{"formula": "ZnPaIr6", "sg": "No. 123", "xc": "ML-r²SCAN", "cohesive energy [eV/atom]": 6.74}
{"formula": "RhGeTe3", "sg": "No. 166", "xc": "ML-r2SCAN+rVV10", "cohesive energy [eV/atom]": 3.74}
{"formula": "La5O5S2", "sg": "No. 12", "xc": "ML-r²SCAN", "cohesive energy [eV/atom]": 6.69}
{"formula": "Cs2CaSnSb2", "sg": "No. 115", "xc": "ML-r2SCAN+rVV10", "cohesive energy [eV/atom]": 2.83}
{"formula": "Mn2V6Ru3O10", "sg": "C2/m", "xc": "ML-r²SCAN", "cohesive energy [eV/atom]": 5.75}
{"formula": "Ca3Hf2O7", "sg": "No. 63", "xc": "ML-r2SCAN+rVV10", "cohesive energy [eV/atom]": 6.94}
{"formula": "Ca2InPt4Ge3", "sg": "No. 174", "xc": "ML-r²SCAN", "cohesive energy [eV/atom]": 4.89}
{"formula": "CaCu4Y2", "sg": "No. 65", "xc": "ML-r²SCAN", "cohesive energy [eV/atom]": 3.88}
{"formula": "Ag4Br5", "sg": "No. 2", "xc": "ML-r2SCAN+rVV10", "cohesive energy [eV/atom]": 2.62}
{"formula": "Si9H13Cl2CoNS2", "sg": "No. 2", "xc": "ML-r2SCAN+rVV10", "cohesive energy [eV/atom]": 3.62}
{"formula": "Sr4ZrN4", "sg": "No. 10", "xc": "ML-r²SCAN", "cohesive energy [eV/atom]": 4.63}
{"formula": "C4H6CuN8", "sg": "No. 14", "xc": "ML-r²SCAN", "cohesive energy [eV/atom]": 4.41}
{"formula": "HgBe3Se4", "sg": "No. 160", "xc": "ML-r²SCAN", "cohesive energy [eV/atom]": 3.46}
{"formula": "LiCeOTe", "sg": "No. 129", "xc": "ML-r²SCAN", "cohesive energy [eV/atom]": 5.09}
{"formula": "RhPtSn2", "sg": "No. 123", "xc": "ML-r²SCAN", "cohesive energy [eV/atom]": 4.89}
{"formula": "Cl2SrZn", "sg": "No. 99", "xc": "ML-r²SCAN", "cohesive energy [eV/atom]": 3.24}